Estimates for ideal, clean interfaces

ML-r²SCAN+rVV10 gives rhombohedral KErS2(10-14) on top of cubic SiGe(110) a work of separation of 0.78 J m-2.
ML-r²SCAN+rVV10 predicts that tetragonal LaCuOS(001) on top of antifluorite Na2O(111) has a work of separation of 1.19 J m-2.
ML-r²SCAN+rVV10 predicts that Pnma PtSi(011) on C2/m NbSb2(001) has a work of separation of 2.68 J m-2.
ML-r²SCAN+rVV10 predicts that cubic Ir(100) on top of cubic LaMg(100) has a work of separation of 4.67 J m-2.